ML estimates for known or invented materials.

Within ML-r2SCAN+rVV10, a-Te-S-Sb (25 at.% S and 13 at.% Sb, balance Te) (remark: a learned potential made the glass) is found to have a mean coordination of 2.3.
Within ML-r2SCAN+rVV10, a-Si₀.₇₀₁C₀.₂₉₉:H (13 at.% H, ρ = 2.205 g/cm³) (remark: a learned potential made the glass; the potential biases the coordination) is found to have a mean coordination of 3.9.